Machine-learning estimates, not calculations

monoclinic HfO2 (space group P21/c), Sr on Hf's site next to interstitial vanadium (V, which isn't a vacancy) / estimated HSE (remark: shallow levels aren't counted) / (+3/+1) level relative to the valence band maximum 0.46 eV
3C-SiC, F–vacancy pair moving on the Si sublattice, q=-1 / ML-predicted r²SCAN / migration barrier 5.19 eV
wurtzite GaN, pair made of a N-site vacancy and interstitial Na / surrogate HSE / binding energy of the complex for (V_N–Naᵢ) (q = 0) formed from V_N (q = -1) + Naᵢ (q = +1) (positive = bound) 1.22 eV
cubic In₂O₃, pair made of a Cd-for-In substitution and a N-for-O substitution / ML-estimated HSE (remark: shallow levels aren't counted) / (+3/+2) level relative to the valence band maximum 1.29 eV
monoclinic ZrO₂ (space group P2₁/c), pair made of a Ta-for-Zr substitution and a Te-for-O substitution / surrogate HSE (remark: shallow levels aren't counted) / (0/−1) level relative to the valence band maximum 4.87 eV
ordered Hf₀.₅Zr₀.₅O₂ (space group Pc), pair made of a Ti-for-Zr substitution and interstitial F, modeled as an ordered alloy / surrogate HSE / binding energy of the complex for Fermi level in the middle of the gap (positive = bound) 0.21 eV
θ-Al₂O₃, interstitial Ge (Geᵢ) diffusion, q=+2 / surrogate r²SCAN / migration barrier 0.9 eV
zincblende GaAs, interstitial Ge (Geᵢ) diffusion, q=-2 / ML-HSE / migration barrier 1.02 eV
wurtzite ZnO, interstitial Nb (Nbᵢ) diffusion, q=+2 / ML-predicted r²SCAN / migration barrier 0.94 eV
hexagonal La₂O₃ (space group P3̄m1), pair made of a C-for-La substitution and a Mg-for-La substitution / estimated HSE / binding energy of the complex for (C_La–Mg_La) (q = 0) formed from C_La (q = +1) + Mg_La (q = -1) (positive = bound) 0.58 eV
2H-MoS₂, pair made of a Li-for-Mo substitution and interstitial Cu / ML-HSE / binding energy of the complex for Fermi level in the middle of the gap (positive = bound) 1.72 eV
InGaZnO4 (space group P2/m), Ge on Ga's site next to P on Zn's site, an ordered alloy / surrogate HSE (remark: shallow levels aren't counted) / (+4/+2) level relative to the valence band maximum 1.99 eV
C (space group Fd3̄m), pair made of Ge on a lattice site and interstitial Li / surrogate HSE (remark: shallow levels aren't counted) / (+1/0) level relative to the valence band maximum 4.19 eV
alpha-quartz SiO₂ (space group P3₂21), pair made of a Ba-for-Si substitution and a C-for-Si substitution / ML-HSE / binding energy of the complex for Fermi level at the valence band maximum (positive = bound) 1.38 eV